ML-DFT (r2SCAN) predicts that orthorhombic ordered Ge0.1Si0.9C (space group Pmm2) (remark: without LO-TO splitting) has a maximum zone-center phonon frequency (no LO-TO splitting) of 939 cm⁻¹.
ML-PBE0 gives monoclinic CsK(NO3)2 (space group C2/c) (remark: without LO-TO splitting) a maximum zone-center phonon frequency (no LO-TO splitting) of 1452 cm⁻¹.
ML-DFT (r2SCAN) gives hexagonal Cs2TeF6 (space group P63mc) (remark: without LO-TO splitting) a maximum zone-center phonon frequency (no LO-TO splitting) of 559 cm⁻¹.
ML-r2SCAN+rVV10 predicts that monoclinic LiTl5Ag4Se5S5 (space group P2) (remark: without LO-TO splitting) has a maximum zone-center phonon frequency (no LO-TO splitting) of 363 cm⁻¹.
ML-DFT (r2SCAN) predicts that tetragonal Ag2Sn2Pt5Rh2 (space group P4/mmm) (remark: without LO-TO splitting) has a maximum zone-center phonon frequency (no LO-TO splitting) of 219 cm⁻¹.
ML-DFT (r2SCAN) gives cubic Eu3Sb5O12 (space group I-43m) (remark: without LO-TO splitting) a maximum zone-center phonon frequency (no LO-TO splitting) of 680 cm⁻¹.
ML-DFT (r2SCAN) gives triclinic C7H12ClNO3S (space group P1) (remark: without LO-TO splitting) a maximum zone-center phonon frequency (no LO-TO splitting) of 3241 cm⁻¹.
ML-hybrid DFT (HSE06) gives monoclinic K3Fe2GaO6 (space group P21) (remark: without LO-TO splitting) a maximum zone-center phonon frequency (no LO-TO splitting) of 785 cm⁻¹.
ML-DFT (r2SCAN) predicts that BaTiSN2 (space group P-1) (remark: without LO-TO splitting) has a maximum zone-center phonon frequency (no LO-TO splitting) of 1375 cm⁻¹.
ML-DFT (r2SCAN) gives cubic Sc6Al2Cr (space group Fm-3m) (remark: without LO-TO splitting) a maximum zone-center phonon frequency (no LO-TO splitting) of 304 cm⁻¹.
ML-DFT (r2SCAN) gives cubic Sc3MoO6 (space group Ia-3) (remark: without LO-TO splitting) a maximum zone-center phonon frequency (no LO-TO splitting) of 658 cm⁻¹.
ML-DFT (r2SCAN) gives trigonal BaTiTeO6 (space group P-31c) (remark: without LO-TO splitting) a maximum zone-center phonon frequency (no LO-TO splitting) of 710 cm⁻¹.
ML-r2SCAN+rVV10 gives CrCu2Mo2As2Se7 (space group C2/m) (remark: without LO-TO splitting) a maximum zone-center phonon frequency (no LO-TO splitting) of 323 cm⁻¹.
ML-DFT (r2SCAN) gives orthorhombic La4Pt3Te (space group Cmcm) (remark: without LO-TO splitting) a maximum zone-center phonon frequency (no LO-TO splitting) of 141 cm⁻¹.
ML-DFT (r2SCAN) predicts that rhombohedral Rb3B6O10Cl (space group R3m) (remark: without LO-TO splitting) has a maximum zone-center phonon frequency (no LO-TO splitting) of 1437 cm⁻¹.
ML-DFT (r2SCAN) gives orthorhombic Sr2Ag3CuO6 (space group C2221) (remark: without LO-TO splitting) a maximum zone-center phonon frequency (no LO-TO splitting) of 580 cm⁻¹.
ML-DFT (r2SCAN) gives hexagonal BaAl4O7 (space group P63/m) (remark: without LO-TO splitting) a maximum zone-center phonon frequency (no LO-TO splitting) of 928 cm⁻¹.
ML-r2SCANh gives Cs2V2O6·H2O (space group Pbcm) (remark: without LO-TO splitting) a maximum zone-center phonon frequency (no LO-TO splitting) of 3546 cm⁻¹.
ML-hybrid DFT (HSE06) gives triclinic Sr3GdHo3O9 (space group P-1) (remark: without LO-TO splitting) a maximum zone-center phonon frequency (no LO-TO splitting) of 624 cm⁻¹.
ML-hybrid DFT (HSE06) gives monoclinic ZnC6O8N2·2H2O (space group C2/c) (remark: without LO-TO splitting) a maximum zone-center phonon frequency (no LO-TO splitting) of 3603 cm⁻¹.
ML-DFT (r2SCAN) predicts that InAsO4 (space group P21/c) (remark: without LO-TO splitting) has a maximum zone-center phonon frequency (no LO-TO splitting) of 912 cm⁻¹.
ML-r2SCAN+U predicts that RbFeF4 (space group P-1) (remark: without LO-TO splitting) has a maximum zone-center phonon frequency (no LO-TO splitting) of 578 cm⁻¹.
ML-DFT (r2SCAN) predicts that trigonal CaGa2C2 (space group P-3m1) (remark: without LO-TO splitting) has a maximum zone-center phonon frequency (no LO-TO splitting) of 601 cm⁻¹.
ML-DFT (r2SCAN) predicts that orthorhombic CsNbO3 (space group Amm2) (remark: without LO-TO splitting) has a maximum zone-center phonon frequency (no LO-TO splitting) of 683 cm⁻¹.
ML-r2SCAN+rVV10 gives Bi2S3 (space group P-1) (remark: without LO-TO splitting) a maximum zone-center phonon frequency (no LO-TO splitting) of 300 cm⁻¹.
ML-DFT (r2SCAN) gives orthorhombic Be4Zn4CSN2 (space group Pmm2) (remark: without LO-TO splitting) a maximum zone-center phonon frequency (no LO-TO splitting) of 1029 cm⁻¹.
ML-DFT (r2SCAN) predicts that CaGa (space group I41/amd) (remark: without LO-TO splitting) has a maximum zone-center phonon frequency (no LO-TO splitting) of 217 cm⁻¹.
ML-r2SCAN+rVV10 gives orthorhombic CsRbGd2MgTe7 (space group Imm2) (remark: without LO-TO splitting) a maximum zone-center phonon frequency (no LO-TO splitting) of 239 cm⁻¹.
ML-DFT (r2SCAN) predicts that triclinic K4Y3ScSe8 (space group P-1) (remark: without LO-TO splitting) has a maximum zone-center phonon frequency (no LO-TO splitting) of 227 cm⁻¹.
ML-r2SCAN0 gives monoclinic MgTi2O2(PO4)2 (space group P21/c) (remark: without LO-TO splitting) a maximum zone-center phonon frequency (no LO-TO splitting) of 1206 cm⁻¹.
ML-hybrid DFT (HSE06) gives Al2SiO5 (space group C2/c) (remark: without LO-TO splitting) a maximum zone-center phonon frequency (no LO-TO splitting) of 987 cm⁻¹.
ML-DFT (r2SCAN) predicts that orthorhombic BaGa4O7 (space group Pmn21) (remark: without LO-TO splitting) has a maximum zone-center phonon frequency (no LO-TO splitting) of 816 cm⁻¹.